These notes report only estimates from a machine-learned model of what the named methods would give, not calculations or measurements. Some random noise has been added.

Density functional theory with ML-HSE puts the E_bind (neutral pair from neutral constituents, > 0 is attractive) for the complex formed by an indium-for-silicon substitution and an interstitial zirconium atom in beta-silicon nitride at 5.77 eV.
When the (S_Se–Ba_W) defect complex in 2H-tungsten diselenide (P6_3/mmc, hexagonal) is treated with ML-HSE, the binding energy (positive if they attract) (between neutral defects) is 0.2 eV.
The ML-HSE value of the binding energy (positive if they attract) (between neutral defects) for the Na–Bi complex (Na<sub>i</sub>–Bi<sub>O</sub>) in rhombohedral perovskite LAO is 3.03 eV.
Here the defect-pair binding energy (all species neutral, positive for attraction) for an added Ru atom on top of the layer adjacent to N at a site normally held by S in 1L-WS2 is given by ML-HSE as about 2.69 eV.
Within ML-HSE, the binding energy (positive if they attract) (between neutral defects) for the Nb-Fe pair (Nb_Sn–Fe_i) in rutile stannic oxide (No. 136) comes to 0.7 eV.
Going by ML-HSE, the binding energy (positive if they attract) (between neutral defects) for the Cr–F complex (Cr_i–F_O) in tetragonal strontium titanate (#140) should be -0.3 eV.
